Predictions of a model fitted to DFT for known or invented materials

NaCuSnTeSe (Pnma), substitutional Cl on the Se site, at the allowed chemical potentials that minimize its formation energy
functional: ML-r2SCAN+rVV10 with HSE06 band edges
remark: further charges may be stable
ΔHf (EF = E_VBM + Eg/2): 1.19 eV

SnP2O7 (P21/c)
functional: ML-HSE06
ion-clamped dielectric constant: 2.53

Ag3SeF (R3)
functional: ML-HSE06
predicted band gap Eg: 1.05 eV

SiTeO5 (C2/c)
functional: ML-r2SCAN
ΔHf: -1.80 eV/atom

BaAlC (R-3m)
functional: ML-HSE06
predicted band gap Eg: 0.00 eV

Pb(111)/MoSSe monolayer (Se side down)
functional: ML-r2SCAN+rVV10
Wad (unrelaxed): 0.42 J m-2

melt-quenched amorphous Ta2O5–Al2O3–ZrO2–HfO2 (40.9 mol% Ta2O5, 16.5 mol% Al2O3, 22 mol% ZrO2, 20.5 mol% HfO2)
functional: ML-r2SCAN+rVV10
remark: a learned potential made the glass
E_form: -3.23 eV/atom

Fe2Al3Pt4 (C2/m)
functional: ML-r2SCAN
Drude plasma energy ħΩ_p: 4.23 eV

SnGe2Si (I-42d)
functional: ML-r2SCAN
ion-clamped dielectric constant (r²SCAN): 16.3

Nb3Ga on an InP(110) substrate
functional: ML-r2SCAN
interfacial energy: 0.07 J m-2

SrSn0.75Ge0.25O3/KNbO3 heterostructure, pseudomorphic on Ba0.5Pb0.5TiO3(001)
functional: an ML model of a dielectric-dependent hybrid + spin-orbit coupling
remark: this method failed a lab check
VBO (SrSn0.75Ge0.25O3 relative to KNbO3): -0.43 eV

P4/mbm RbAlF4(100) on F-43m ZnSe(110)
functional: ML-r2SCAN+rVV10
remark: this method failed a lab check
separation work: 0.32 J m-2